Neural-network predictions for known or invented materials (not first-principles results).

Formula & Space group & Method & Formation energy [eV/atom] \\
\hline
monoclinic KTh$_2$(AsO$_4$)$_3$ & C2/c, monoclinic & ML-r2SCAN meta-GGA & -2.43 \\